Estimated by a model fitted to DFT

Pm-3m MgAu(100) covered by C2/m CoGe(001) / surrogate r2SCAN+rVV10 / work of separation per unit area 2.73 J/m2
P6$_{3}$/mmc CuAlO$_{2}$(10-10) covered by Pm-3m HfIr$_{3}$(100) / surrogate r2SCAN+rVV10 (remark: this method failed a lab check: work of separation) / work of separation per unit area 2.53 J/m2
Pm-3m FeCo(110) covered by C2/m Ni$_{3}$Sn$_{4}$(20-1) / surrogate r2SCAN+rVV10 / work of separation per unit area 3.41 J/m2
I4/mcm W$_{2}$B(101) covered by Cmcm ZrSi$_{2}$(021) / surrogate r2SCAN+rVV10 / work of separation per unit area 4.04 J/m2